Properties predicted by machine learning for possibly hypothetical materials (not calculations)

With ML-r2SCAN+rVV10, we obtain for P-3m1 MgO2H2(0001) on Imma MgB7(011) (remark: this method failed a lab check) an ideal work of separation of 0.55 J/m^2.

With ML-r2SCAN+rVV10, we obtain for an InGaSb₂(001) [zincblende (100)]/BaCeO₃(001) junction (remark: this method failed a lab check) an ideal work of separation of 0.96 J/m^2.

Calculations on P-1 In4Sn3O12(001) on P-3m1 HfSe2(0001) with ML-r2SCAN+rVV10 (remark: this method failed a lab check) yield an ideal work of separation of 0.40 J/m^2.

With ML-r2SCAN+rVV10, we obtain for an AlGaAs₂(112) [zincblende (110)]/MgMoN₂(0001) junction (remark: this method failed a lab check) an ideal work of separation of 1.13 J/m^2.

With ML-r2SCAN+rVV10, we obtain for P21 Te2O5(001) on R-3m RbPrSe2(10-14) (remark: this method failed a lab check) an ideal work of separation of 0.68 J/m^2.

With ML-r2SCAN+rVV10, we obtain for a BaTiSi₃O₉(0001)/SnO₂(100) junction (remark: this method failed a lab check) an ideal work of separation of 1.71 J/m^2.

With ML-r2SCAN+rVV10, we obtain for a Rb₂O(111)/CuInTe₂(001) junction (remark: this method failed a lab check) an ideal work of separation of 0.53 J/m^2.

With ML-r2SCAN+rVV10, we obtain for Pnma TiSi(210) on Fm-3m BaSe(100) (remark: this method failed a lab check) an ideal work of separation of 0.75 J/m^2.

Calculations on Cmcm VB(010) on Fm-3m ZrN(100), fit 2 with ML-r2SCAN+rVV10 (remark: this method failed a lab check) yield an ideal work of separation of 3.65 J/m^2.

With ML-r2SCAN+rVV10, we obtain for a MoC(112̄0)/YPtSb(110) junction (remark: this method failed a lab check) an ideal work of separation of 2.72 J/m^2.

With ML-r2SCAN+rVV10, we obtain for a Nb(110)/GaSb(110) junction, fit 3 (remark: this method failed a lab check) an ideal work of separation of 2.39 J/m^2.

Calculations on a BaSiO₃(001)/BiGaO₃(100) junction, fit 2 with ML-r2SCAN+rVV10 (remark: this method failed a lab check) yield an ideal work of separation of 1.00 J/m^2.

Calculations on a rhombohedral MoS₂(0001)/MgAl₂O₄(111) junction with ML-r2SCAN+rVV10 (remark: this method failed a lab check) yield an ideal work of separation of 0.82 J/m^2.

Calculations on a TaAs₂(100)/Cr₃C₂(001) junction with ML-r2SCAN+rVV10 (remark: this method failed a lab check) yield an ideal work of separation of 3.48 J/m^2.

Calculations on a Co₂FeAl(111)/CdBr₂(0001) [4H polytype] junction with ML-r2SCAN+rVV10 (remark: this method failed a lab check) yield an ideal work of separation of 0.58 J/m^2.

With ML-r2SCAN+rVV10, we obtain for Fm-3m SnTe(100) on P63mc CdSe(0001)A (remark: this method failed a lab check) an ideal work of separation of 0.52 J/m^2.